Estimates, from a fitted model

For each compound: ML-estimated band gap [electron volts]; ML-estimated characteristic Debye temperature [K]; ML-estimated elastic modulus E [GPa]
BaIn0.1Ga1.9SiS6 (space group P1) 3.7 282 60
La5P2S9Cl3 3.1 261 58
Sr<sub>0.5</sub>Pb<sub>0.5</sub>Se 1.5 205 65
TiCo<sub>0.79</sub>Ni<sub>0.21</sub>O<sub>3</sub> 2.2 572 201
AsBPd (space group Cc) 0.80 337 143
CBr 3.6 168 16.2
LiYb<sub>3</sub>O<sub>5</sub> 4.1 388 161
RbTbCdTe<sub>3</sub> 1.8 146 31.8
Al0.51Ga1.49O3 5.4 615 244
Sr<sub>2</sub>Ga<sub>2</sub>Se<sub>5</sub> 2.4 224 54
Cs<sub>2</sub>K<sub>3</sub>Ba<sub>3</sub>Pr<sub>3</sub>Se<sub>10</sub> 2.7 185 42.8
ZnSi<sub>2</sub>(ON)<sub>2</sub> 5.2 656 203
Cs2TaAgSe4 2.3 116 17.0
Gd2ZnMoO6 1.4 399 158
In<sub>2</sub>Fe<sub>3</sub>NiTe<sub>3</sub>Se<sub>4</sub> 0.50 191 47.7
Cs2KHoBr6 5.4 133 19.4
barium nitride 0.8 164 35.7
BaMgH<sub>4</sub> 3.5 369 66
Mg<sub>0.6</sub>Ga<sub>1.4</sub>O<sub>3</sub> 5.3 619 247
SCrGaO<sub>4</sub> 2.9 438 108
Ba<sub>7</sub>Ge<sub>2</sub>I<sub>4</sub>Cl<sub>2</sub> 1.3 155 31.1
Ag<sub>2</sub>MnO<sub>2</sub> 1.4 244 77
Fe<sub>2</sub>Al<sub>0.92</sub>Ga<sub>0.08</sub>O<sub>4</sub> 1.1 588 178
ScN<sub>0.95</sub>S<sub>0.05</sub> 1.4 821 372
GeBi3SbTe6.79N0.21 0.24 158 49.1
Ge0.31Pb0.69Se 0.36 174 54
HBr<sub>0.99</sub>Na<sub>0.01</sub> 6.6 136 9.7
Cs0.8Rb1.2ZrBr6 (space group Fm-3m) 3.4 127 16.7
NaYSe<sub>2</sub> 3.2 267 65
Zn<sub>3</sub>Sb<sub>0.4</sub>Si<sub>0.6</sub>Se<sub>4</sub> 2.2 245 64
Sb<sub>2</sub>S<sub>0.07</sub>Se<sub>2.93</sub> 1.2 174 34.6
K1.95Li0.05SrTa2O7 3.8 426 160